hexagonal SrAsNi (P6_3/mmc) is characterized by a room-temperature ML-estimated lattice parameter c of 6.69 ångströms.